formula	symmetry	method	hole mass [m_0]
K9Sn15Te2Br9F42	P2_12_12	ML-r2SCAN+rVV10	3.23
CrNb3O6	P1	ML-r2SCAN+U	3.3
NaSm3V3O12	Cm	ML-r2SCAN+U	13.2
KCaBiBr3F3	Cm	ML-r2SCAN	2.62
Fe25Ni7O44	P2/m	ML-r2SCAN+U	3.10
Ni2ScNbO6	R3	ML-r2SCAN+U+rVV10	5.9
LiTlHPO3	C2	ML-r2SCAN+rVV10	2.18
Na6Al2Ga2Sn3Hg5S20	I-4	ML-r2SCAN	2.76